Estimates for ideal, clean interfaces

When Fm-3m Pt(111) on Pm-3m PdCu3(110) is calculated with estimated r2SCAN+rVV10, the work of separation W_sep is 3.63 J m⁻².

When PaIr₃(111)/FeNi₃(111) is calculated with estimated r2SCAN+rVV10, the work of separation W_sep is 4.3 J m⁻².

We ran estimated r2SCAN+rVV10 on SrCaGe(100)/Cu₂ZnGeSe₄(101) and found that its work of separation W_sep is 1.74 J m⁻².

We ran estimated r2SCAN+rVV10 on Mo₃Ga(100)/LaPb₃(100) and found that its work of separation W_sep is 2.78 J m⁻².

When the interface between Sr(001) and fluorite-structured CoSi₂(111) is calculated with estimated r2SCAN+rVV10 (remark: this method has passed no lab check, and failed one on pairs that react), the work of separation W_sep is 2.04 J m⁻².

We ran estimated r2SCAN+rVV10 on YCu₅(101̄0)/Pt₂Si(101) and found that its work of separation W_sep is 3.28 J m⁻².

When P4/nmm PrOI(001) on R-3m B6P(10-11) is calculated with estimated r2SCAN+rVV10, the work of separation W_sep is 0.28 J m⁻².

When Cr₅B₃(101)/ZrTe(101̄0) is calculated with estimated r2SCAN+rVV10, the work of separation W_sep is 1.91 J m⁻².